Machine-learning estimates, not calculations

{"compound": "hexagonal aluminum nitride (0001)A on top of trigonal MgO2H2(0001)", "method": "surrogate r2SCAN+rVV10", "work per unit area to separate the interface into two free surfaces [J/m²]": 0.66}
{"compound": "cubic yttrium antimonide (100) on top of cubic hafnium nitride (100)", "method": "surrogate r2SCAN+rVV10", "work per unit area to separate the interface into two free surfaces [J/m²]": 1.32}
{"compound": "cubic sodium selenide (111) on top of rhombohedral gallium oxide (0001)", "method": "surrogate r2SCAN+rVV10", "work per unit area to separate the interface into two free surfaces [J/m²]": 1.75}
{"compound": "B2 HoRh(100) on top of monoclinic niobium diarsenide (10-1)", "method": "surrogate r2SCAN+rVV10", "work per unit area to separate the interface into two free surfaces [J/m²]": 3.08}
{"compound": "cubic sodium bromide (110) on top of orthorhombic rhodium(III) sulfide (001)", "method": "surrogate r2SCAN+rVV10", "work per unit area to separate the interface into two free surfaces [J/m²]": 0.55}
{"compound": "bcc cesium(110) on top of cubic silver phosphate (110)", "method": "surrogate r2SCAN+rVV10", "remark": "this method failed a lab check: work of separation", "work per unit area to separate the interface into two free surfaces [J/m²]": 1.53}
{"compound": "cubic TmAu(110) on top of pyrite-type palladium diarsenide (110)", "method": "surrogate r2SCAN+rVV10", "work per unit area to separate the interface into two free surfaces [J/m²]": 2.47}
{"compound": "Pm-3m TiRu(100) on P4/mmm NbRu(101)", "method": "surrogate r2SCAN+rVV10", "work per unit area to separate the interface into two free surfaces [J/m²]": 5.13}
{"compound": "cubic YPt3(100) on top of cubic barium telluride (100)", "method": "surrogate r2SCAN+rVV10", "remark": "this method failed a lab check: work of separation", "work per unit area to separate the interface into two free surfaces [J/m²]": 1.56}
{"compound": "hexagonal scandium diboride (0001) on top of titanium disilicide (001) [Fddd]", "method": "surrogate r2SCAN+rVV10", "work per unit area to separate the interface into two free surfaces [J/m²]": 4.55}
{"compound": "monoclinic Ni3Sn4(100) on top of FeB-type zirconium monogermanide (110)", "method": "surrogate r2SCAN+rVV10", "work per unit area to separate the interface into two free surfaces [J/m²]": 2.37}
{"compound": "fluorite-type PtIn2(111) on top of α-BaCu2S2(001)", "method": "surrogate r2SCAN+rVV10", "remark": "this method failed a lab check: work of separation", "work per unit area to separate the interface into two free surfaces [J/m²]": 1.49}
{"compound": "hexagonal palladium monotelluride (10-10) on top of orthorhombic CaAg(010)", "method": "surrogate r2SCAN+rVV10", "work per unit area to separate the interface into two free surfaces [J/m²]": 1.74}
{"compound": "fcc platinum(111) on top of monoclinic PrCuS2(001)", "method": "surrogate r2SCAN+rVV10", "remark": "this method failed a lab check: work of separation", "work per unit area to separate the interface into two free surfaces [J/m²]": 2}
{"compound": "tetragonal zirconia-structured zirconia(101)/rhenium(0001) interface", "method": "surrogate r2SCAN+rVV10", "remark": "this method failed a lab check: a work of adhesion's change between two substrates", "reversible work per unit area to separate the interface into two free surfaces [J/m²]": 1.61}
{"compound": "WC-type zirconium monotelluride (10-10) on top of hexagonal KSnAs(10-10)", "method": "surrogate r2SCAN+rVV10", "remark": "this method failed a lab check: work of separation", "work per unit area to separate the interface into two free surfaces [J/m²]": 0.49}
{"compound": "Imma Zn2SnO4(001) [spinel (100)] on Pnma YCuS2(100)", "method": "surrogate r2SCAN+rVV10", "work per unit area to separate the interface into two free surfaces [J/m²]": 0.86}
{"compound": "cubic YIr2(111) on top of cubic PtSn2(111)", "method": "surrogate r2SCAN+rVV10", "work per unit area to separate the interface into two free surfaces [J/m²]": 2.55}
{"compound": "L12 ScRh3(110) on top of cubic LaNi2(100)", "method": "surrogate r2SCAN+rVV10", "work per unit area to separate the interface into two free surfaces [J/m²]": 3.7}
{"compound": "tetragonal zirconium trialuminide (001) on top of cubic tantalum carbide (100)", "method": "surrogate r2SCAN+rVV10", "work per unit area to separate the interface into two free surfaces [J/m²]": 2.07}
{"compound": "titanium disilicide (001) [Cmcm] on top of bcc lithium(111)", "method": "surrogate r2SCAN+rVV10", "work per unit area to separate the interface into two free surfaces [J/m²]": 1.83}
{"compound": "cubic LaRu2(110) on top of palmierite-type strontium orthovanadate (01-12)", "method": "surrogate r2SCAN+rVV10", "remark": "this method failed a lab check: work of separation", "work per unit area to separate the interface into two free surfaces [J/m²]": 1.54}
{"compound": "A-type neodymium oxide (0001) on top of orthorhombic Ca3SiO(110)", "method": "surrogate r2SCAN+rVV10", "work per unit area to separate the interface into two free surfaces [J/m²]": 0.98}
{"compound": "TaN-terminated ε-TaN-structured tantalum nitride (11−21)/cobalt(0001) interface", "method": "surrogate r2SCAN+rVV10", "remark": "this method has passed no lab check, and failed one on pairs that react", "reversible work per unit area to separate the interface into two free surfaces [J/m²]": 3.49}
{"compound": "tetragonal Pd4Se(110) on top of trigonal SrMg2N2(10-11)", "method": "surrogate r2SCAN+rVV10", "remark": "this method failed a lab check: work of separation", "work per unit area to separate the interface into two free surfaces [J/m²]": 2.26}
{"compound": "rhombohedral magnesium cyanamide (01-12) on top of orthorhombic magnesium silicon nitride (010)", "method": "surrogate r2SCAN+rVV10", "work per unit area to separate the interface into two free surfaces [J/m²]": 0.88}
{"compound": "bcc tantalum(110) on top of cubic barium zirconate (100)", "method": "surrogate r2SCAN+rVV10", "remark": "this method failed a lab check: work of separation", "work per unit area to separate the interface into two free surfaces [J/m²]": 1.9}
{"compound": "hexagonal Pm(0001) on top of hexagonal Ru7B3(0001)", "method": "surrogate r2SCAN+rVV10", "work per unit area to separate the interface into two free surfaces [J/m²]": 4.37}
{"compound": "rhombohedral SrSn2As2(0001) on top of AlB2-type ThNi2(0001)", "method": "surrogate r2SCAN+rVV10", "work per unit area to separate the interface into two free surfaces [J/m²]": 2.27}
{"compound": "zirconium carbide (110)/tin(100) interface", "method": "surrogate r2SCAN+rVV10", "remark": "this method has passed no lab check, and failed one on pairs that react", "reversible work per unit area to separate the interface into two free surfaces [J/m²]": 2.69}
{"compound": "rhombohedral RbLuS2(10-14) on top of orthorhombic cesium peroxide (011)", "method": "surrogate r2SCAN+rVV10", "work per unit area to separate the interface into two free surfaces [J/m²]": 0.27}
{"compound": "Immm V3B4(001) on Cmcm CaSO4(010)", "method": "surrogate r2SCAN+rVV10", "remark": "this method failed a lab check: work of separation", "work per unit area to separate the interface into two free surfaces [J/m²]": 1.04}